Machine-learning estimates for possibly hypothetical materials.

When Ir$_{6}$Mo$_{2}$VO$_{21}$ in P$\bar{3}$ is calculated with ML-r²SCAN+rVV10, the density is 8.34 g/cm³.